1. Ba$_4$In$_3$BiRu$_2$O$_{16}$ (R3m, No. 160): ML-r²SCAN ΔH$_f$ -1.94 eV atom⁻¹
2. YbYZrMoC$_4$ (P2/m, No. 10): ML-r²SCAN incompressibility 179 GPa
3. AgZnGaSe$_3$ (Cm, No. 8): ML-r²SCAN+rVV10 (remark: without LO-TO splitting) highest phonon wavenumber at q = 0 (without LO–TO splitting) 269 cm^-1
4. Ba$_2$Sc$_8$Ni$_7$Sb$_8$S$_2$ (P-4m2, No. 115), S_Sc + Sc_S antisite pair, charge: 0: ML-r²SCAN defect formation energy E$_{form}$ of a closely spaced antisite pair 4.79 eV
5. HfPdPt6 (P4/mmm), (111) surface: ML-r²SCAN WF 4.89 eV
6. YRuPtSi$_2$(110) surface (I-4m2, No. 119): ML-r²SCAN WF 3.98 eV
7. HfTiC(11-1) surface (C2/m, No. 12): ML-GGA-PBEsol WF 3.80 eV
8. face-centered cubic platinum, iron dissolved at low concentration: ML-r²SCAN enthalpy of solution from the pure element -1.36 eV